{"formula": "SnCuYTeSe₂", "sg": "#63", "xc": "ML-DFT (r2SCAN)", "direction-averaged coefficient of linear thermal expansion (CLTE) at room temperature [10⁻⁶/K]": 19.2}
{"formula": "Ba₇HgTe₈", "sg": "#160", "xc": "ML-r²SCAN+rVV10", "direction-averaged coefficient of linear thermal expansion (CLTE) at room temperature [10⁻⁶/K]": 12.7}
{"formula": "SnPdMn", "sg": "#194", "xc": "ML-r²SCAN, quasi-harmonic to first order", "mean linear thermal expansion coefficient at room temperature from r2SCAN [10⁻⁶/K]": 17.8}
{"formula": "BeSnP2", "sg": "I-42d", "xc": "ML-r²SCAN, quasi-harmonic to first order", "mean linear thermal expansion coefficient at room temperature from r2SCAN [10⁻⁶/K]": 5.5}
{"formula": "AlB2As3Se8O3", "sg": "P21/c", "xc": "ML-r²SCAN, quasi-harmonic to first order", "mean linear thermal expansion coefficient at room temperature from r2SCAN [10⁻⁶/K]": 14.0}
{"formula": "Ge2TeO", "sg": "Pm", "xc": "ML-r²SCAN+rVV10", "direction-averaged coefficient of linear thermal expansion (CLTE) at room temperature [10⁻⁶/K]": 14.3}
{"formula": "Sr₄Sb₆O₁₉", "sg": "#197", "xc": "ML-r²SCAN, quasi-harmonic to first order", "mean linear thermal expansion coefficient at room temperature from r2SCAN [10⁻⁶/K]": 6.0}
{"formula": "413 MAX phase Ti₄AlN₃", "xc": "ML-DFT (r2SCAN)", "direction-averaged coefficient of linear thermal expansion (CLTE) at room temperature [10⁻⁶/K]": 7.2}
{"formula": "MgHf₃", "sg": "#216", "xc": "ML-DFT (r2SCAN)", "direction-averaged coefficient of linear thermal expansion (CLTE) at room temperature [10⁻⁶/K]": 8.3}
{"formula": "ScAgS₂", "sg": "#166", "xc": "ML-r²SCAN, quasi-harmonic to first order", "mean linear thermal expansion coefficient at room temperature from r2SCAN [10⁻⁶/K]": 12.8}
{"formula": "CaFe2O4-type La₂BaO₄", "xc": "ML-DFT (r2SCAN)", "direction-averaged coefficient of linear thermal expansion (CLTE) at room temperature [10⁻⁶/K]": 12.3}
{"formula": "AlV₄C₄", "sg": "#87", "xc": "ML-DFT (r2SCAN)", "direction-averaged coefficient of linear thermal expansion (CLTE) at room temperature [10⁻⁶/K]": 6.4}
{"formula": "Ga₂CoSc", "sg": "#129", "xc": "ML-r²SCAN, quasi-harmonic to first order", "mean linear thermal expansion coefficient at room temperature from r2SCAN [10⁻⁶/K]": 13.9}
{"formula": "AlBe₂Pt₅Zr₂", "sg": "#127", "xc": "ML-r²SCAN, quasi-harmonic to first order", "mean linear thermal expansion coefficient at room temperature from r2SCAN [10⁻⁶/K]": 9.1}
{"formula": "Ni₃V₄", "sg": "#139", "xc": "ML-r²SCAN+rVV10, quasi-harmonic to first order", "mean linear thermal expansion coefficient at room temperature from r2SCAN [10⁻⁶/K]": 8.8}
{"formula": "AlLiKRbF₆", "sg": "#216", "xc": "ML-r²SCAN, quasi-harmonic to first order", "mean linear thermal expansion coefficient at room temperature from r2SCAN [10⁻⁶/K]": 29.5}
{"formula": "ScCu2", "sg": "Cmcm", "xc": "ML-DFT (r2SCAN)", "direction-averaged coefficient of linear thermal expansion (CLTE) at room temperature [10⁻⁶/K]": 14.4}
{"formula": "W₅V₄Ta₂", "sg": "#2", "xc": "ML-DFT (r2SCAN)", "direction-averaged coefficient of linear thermal expansion (CLTE) at room temperature [10⁻⁶/K]": 5.8}
{"formula": "Al₄Si₆Ge₃N₈", "sg": "#148", "xc": "ML-r²SCAN, quasi-harmonic to first order", "mean linear thermal expansion coefficient at room temperature from r2SCAN [10⁻⁶/K]": 3.3}
{"formula": "CdBeMg₂S₄", "sg": "#121", "xc": "ML-r²SCAN+rVV10, quasi-harmonic to first order", "mean linear thermal expansion coefficient at room temperature from r2SCAN [10⁻⁶/K]": 5.4}
{"formula": "Al₈O", "sg": "#164", "xc": "ML-r²SCAN, quasi-harmonic to first order", "mean linear thermal expansion coefficient at room temperature from r2SCAN [10⁻⁶/K]": 15.4}
{"formula": "Zr2AlC", "sg": "P63/mmc", "xc": "ML-DFT (r2SCAN)", "direction-averaged coefficient of linear thermal expansion (CLTE) at room temperature [10⁻⁶/K]": 6.8}
{"formula": "ordered Y₃Ga₅Si₄.₅Ge₁.₅", "sg": "#149", "xc": "ML-r²SCAN, quasi-harmonic to first order", "mean linear thermal expansion coefficient at room temperature from r2SCAN [10⁻⁶/K]": 12.2}
{"formula": "WTi₂", "sg": "#164", "xc": "ML-r²SCAN, quasi-harmonic to first order", "mean linear thermal expansion coefficient at room temperature from r2SCAN [10⁻⁶/K]": 6.8}